Predictions of a model fitted to DFT for real and hypothetical materials:

We ran ML-optB88-vdW on YZrCu2As3 (space group R3m) and found that its estimated E_gap is 0.00 eV.
We ran ML-r2SCAN on the (101) surface of Ni₃S (space group Pnma, #62) and found that its work function φ is 4.80 eV.
We ran ML-r2SCAN on Sc₂Fe₉Al₈ (space group R3̄m, #166) and found that its bulk modulus B_0 is 122 GPa.
We ran ML-r2SCAN on LaMn₂Si (space group R3m, #160) and found that its modulus of rigidity is 48.1 GPa.
When rhombohedral Bi₂Te₃(0001) covered by hexagonal LaCu₂(101̄1) is calculated with ML-r2SCAN+rVV10 (remark: this method failed a lab check), the work of interfacial separation is 1.40 J m⁻².
We ran ML-r2SCAN on the (010) surface of SrMo₂O₅ (space group Ccce, #68) and found that its surface energy per unit area is 0.97 J m⁻².
When monolayer PbI₂ supported on Rh(110) is calculated with ML-r2SCAN+rVV10, the work per unit area to rigidly separate the interface is 1.74 J m⁻².
When monolayer Bi₂Te₃ supported on Pd(111) is calculated with ML-r2SCAN+rVV10, the work per unit area to rigidly separate the interface is 1.86 J m⁻².